Machine-learning estimates, not calculations

Within estimated r²SCAN+rVV10, Fd-3m LiGa(111) on Im-3m Cs(110) is found to have a work of separation W$_{sep}$ of 0.38 J m-2.
Within estimated r²SCAN+rVV10, tetragonal CuAu (001) on tetragonal Ti$_4$O$_5$ (001) is found to have a work of separation W$_{sep}$ of 1.85 J m-2.
NaCl-type HgPo (100) on tetragonal ZnGa$_2$Te$_4$ (100) was studied in estimated r²SCAN+rVV10 (remark: this method failed a lab check: work of separation), where its work of separation W$_{sep}$ equals 0.32 J m-2.
Al (111)/LaInO$_3$ (100) (orthorhombic perovskite structure) was studied in estimated r²SCAN+rVV10 (remark: this method failed a lab check: a work of adhesion's change between two substrates), where its work of separation W$_{sep}$ equals 1.62 J m-2.
Within estimated r²SCAN+rVV10, TiAl (101)/VN (001) (rock salt structure) (remark: this method has passed no lab check, and failed one on pairs that react) is found to have a work of separation W$_{sep}$ of 2.48 J m-2.
body-centered cubic W (100) on hexagonal Ru$_2$B$_3$ (10-10) was studied in estimated r²SCAN+rVV10, where its work of separation W$_{sep}$ equals 5.76 J m-2.
MgCu2-type HfMo$_2$ (100) on pyrochlore La$_2$Sn$_2$O$_7$ (100) was studied in estimated r²SCAN+rVV10 (remark: this method failed a lab check: work of separation), where its work of separation W$_{sep}$ equals 4.1 J m-2.
Within estimated r²SCAN+rVV10, hexagonal Nb$_2$AlC (0001) on MgCu2-type ZrW$_2$ (111) is found to have a work of separation W$_{sep}$ of 6.36 J m-2.
Within estimated r²SCAN+rVV10, cubic NbO (100) on cubic Pd$_{13}$Te$_3$ (100) is found to have a work of separation W$_{sep}$ of 3.33 J m-2.
Within estimated r²SCAN+rVV10, tetragonal MoSi$_2$ (001) on cubic CaO (100) (remark: this method failed a lab check: work of separation) is found to have a work of separation W$_{sep}$ of 0.88 J m-2.
CrB-type TaB (111) on trigonal MgO$_2$H$_2$ (0001) was studied in estimated r²SCAN+rVV10 (remark: this method failed a lab check: work of separation), where its work of separation W$_{sep}$ equals 0.67 J m-2.
Sb (0001)/Nb$_2$C (01−12) (anti-CdI2 structure) was studied in estimated r²SCAN+rVV10 (remark: this method has passed no lab check, and failed one on pairs that react), where its work of separation W$_{sep}$ equals 2.16 J m-2.
Within estimated r²SCAN+rVV10, hexagonal NiAs (10-10) on MgCu2-type YNi$_2$ (111) is found to have a work of separation W$_{sep}$ of 3.17 J m-2.
cubic CuI (111)B on tetragonal Ca$_3$BN$_3$ (110) was studied in estimated r²SCAN+rVV10, where its work of separation W$_{sep}$ equals 0.39 J m-2.
cubic CdTe (110) on α-SrTa$_2$O$_6$ (001) was studied in estimated r²SCAN+rVV10, where its work of separation W$_{sep}$ equals 0.4 J m-2.
Within estimated r²SCAN+rVV10, P6222 NbGe2(10-10) on P42/mnm SnO2(110) (remark: this method failed a lab check: work of separation) is found to have a work of separation W$_{sep}$ of 2.04 J m-2.
Within estimated r²SCAN+rVV10, orthorhombic CoB (001) on body-centered cubic Ta (100) is found to have a work of separation W$_{sep}$ of 4.73 J m-2.
orthorhombic OsAs$_2$ (010) on cubic GaP (100) was studied in estimated r²SCAN+rVV10, where its work of separation W$_{sep}$ equals 1.63 J m-2.
P63/mmc Pm(0001) on Fm-3m ScB12(100) was studied in estimated r²SCAN+rVV10, where its work of separation W$_{sep}$ equals 3.51 J m-2.
Within estimated r²SCAN+rVV10, cubic CoSi (110) on cubic perovskite RbCaF$_3$ (110) (remark: this method failed a lab check: work of separation) is found to have a work of separation W$_{sep}$ of 0.91 J m-2.
Pmc21 AlGaN2(100) [wurtzite (11-20)] on R-3m B6O(01-12) was studied in estimated r²SCAN+rVV10, where its work of separation W$_{sep}$ equals 3.68 J m-2.
Ag (111)/CoSi$_2$ (110) (fluorite structure) was studied in estimated r²SCAN+rVV10 (remark: this method has passed no lab check, and failed one on pairs that react), where its work of separation W$_{sep}$ equals 2.3 J m-2.
MgCu2-type ZrW$_2$ (111) on face-centered cubic Rh (100) was studied in estimated r²SCAN+rVV10, where its work of separation W$_{sep}$ equals 6.28 J m-2.
tetragonal Fe$_2$B (101) on 3C-Ag (111) was studied in estimated r²SCAN+rVV10, where its work of separation W$_{sep}$ equals 2.32 J m-2.
Within estimated r²SCAN+rVV10, In (101)/SnO$_2$ (101) (rutile structure) (remark: this method failed a lab check: a work of adhesion's change between two substrates) is found to have a work of separation W$_{sep}$ of 1.35 J m-2.
rhombohedral BiFeO$_3$ (11-20) on cubic BP (110) was studied in estimated r²SCAN+rVV10, where its work of separation W$_{sep}$ equals 2.29 J m-2.
TiAl3-type NbGa$_3$ (101) on hexagonal Cd (0001) was studied in estimated r²SCAN+rVV10, where its work of separation W$_{sep}$ equals 1.69 J m-2.
Within estimated r²SCAN+rVV10, I4/mcm Hf2Si(211) on Fm-3m Pd(110) is found to have a work of separation W$_{sep}$ of 4.68 J m-2.
P6422 TaSi2(10-11) on F-43m InSb(110) was studied in estimated r²SCAN+rVV10 (remark: this method failed a lab check: work of separation), where its work of separation W$_{sep}$ equals 1.41 J m-2.
Within estimated r²SCAN+rVV10, monoclinic Hf$_2$Te (001) on cubic HgF$_2$ (110) (remark: this method failed a lab check: work of separation) is found to have a work of separation W$_{sep}$ of 2.23 J m-2.
cubic ZrB$_{12}$ (100) on tetragonal CoPt (100) was studied in estimated r²SCAN+rVV10, where its work of separation W$_{sep}$ equals 4.87 J m-2.
Within estimated r²SCAN+rVV10, Co2Si-type Ni$_2$Ge (100) on trigonal Ta$_2$C (10-10) is found to have a work of separation W$_{sep}$ of 4.52 J m-2.